Approximate values from a learned model for materials that may not exist (not first-principles results).

We ran ML-r2SCAN+rVV10 with HSE06 band edges on Li(110) on Hf-ended SrHfO3(101) (orthorhombic perovskite structure) and found that its Φ_Bn is 1.0 eV.
We ran ML-r2SCAN+rVV10 with HSE06 band edges on Cr(110) on a CeO2(111) (fluorite structure) substrate and found that its Φ_Bn is 0.6 eV.
We ran ML-r2SCAN+rVV10 with HSE06 band edges on Bi(0001) on a Zr-terminated SrZrO3(101) (orthorhombic perovskite structure) substrate and found that its Φ_Bn is 2.6 eV.
When Ru(0001) on a BaO(001) (rock salt structure) substrate is calculated with ML-r2SCAN+rVV10 with HSE06 band edges, the Φ_Bn is 1.5 eV.
When Ba(110) on a SrF2(111) (fluorite structure) substrate is calculated with ML-r2SCAN+rVV10 with HSE06 band edges, the Φ_Bn is 1.2 eV.
When Rh(001) on an Al2O3(0001) (corundum structure) substrate is calculated with ML-r2SCAN+rVV10 with HSE06 band edges, the Φ_Bn is 5.4 eV.
We ran ML-r2SCAN+rVV10 with HSE06 band edges on Pb(111) on LiF(001) (rock salt structure) and found that its Φ_Bn is 6.0 eV.
When Bi(0001) on a SrO(110) (rock salt structure) substrate is calculated with ML-r2SCAN+rVV10 with HSE06 band edges, the Φ_Bn is 1.7 eV.